Surrogate-model predictions

ML-predicted r²SCAN+rVV10 run on SiC2N4(110)/SnO2(100) finished: work of separation W_sep = 0.4 J/m²
ML-predicted r²SCAN+rVV10 run on Pnma Sr3GeO(100) on Pnma GeS(001) finished: work of separation W_sep = 1.4 J/m²
ML-predicted r²SCAN+rVV10 run on F-43m NiMnSb(100) on P63mc CdSe(10-10) (remark: this method failed a lab check: work of separation) finished: work of separation W_sep = 1.4 J/m²
ML-predicted r²SCAN+rVV10 run on NaI(110)/SnS(100) finished: work of separation W_sep = 0.3 J/m²
ML-predicted r²SCAN+rVV10 run on P6/mmm YSi2(11-20) on P213 PtAl(100) finished: work of separation W_sep = 2.1 J/m²
ML-predicted r²SCAN+rVV10 run on Ti2GaC(0001)/tetragonal ZrO2(101) (remark: this method failed a lab check: work of separation) finished: work of separation W_sep = 2.6 J/m²
ML-predicted r²SCAN+rVV10 run on Al(111)/ZnAl2O4(111) (remark: this method failed a lab check: work of separation) finished: work of separation W_sep = 2.5 J/m²
ML-predicted r²SCAN+rVV10 run on Os(0001)/SrO(100) (remark: this method failed a lab check: work of separation) finished: work of separation W_sep = 0.9 J/m²
ML-predicted r²SCAN+rVV10 run on C2/m Sr2Ru3O10(10-1) on Im-3m Fe(100) finished: work of separation W_sep = 4 J/m²
ML-predicted r²SCAN+rVV10 run on Zr(0001)/Mg2Sn(110) (remark: this method failed a lab check: work of separation) finished: work of separation W_sep = 2.1 J/m²
ML-predicted r²SCAN+rVV10 run on Ta5B6(010)/PdGa(100) finished: work of separation W_sep = 3.3 J/m²
ML-predicted r²SCAN+rVV10 run on Fe3O4(111)/Tl2PtCl6(111) (remark: this method failed a lab check: work of separation) finished: work of separation W_sep = 1.2 J/m²
ML-predicted r²SCAN+rVV10 run on Imma Zn2SnO4(010) [spinel (110)] on F-43m SiC(110) finished: work of separation W_sep = 4.6 J/m²
ML-predicted r²SCAN+rVV10 run on Al(111)/Hf3Al3C5(0001) finished: work of separation W_sep = 2.2 J/m²
ML-predicted r²SCAN+rVV10 run on TiGe2(111)/Ca3BiN(100) (remark: this method failed a lab check: work of separation) finished: work of separation W_sep = 1.5 J/m²
ML-predicted r²SCAN+rVV10 run on P41212 Ti5Si4(001) on I4/m Nb4N5(100) finished: work of separation W_sep = 3 J/m²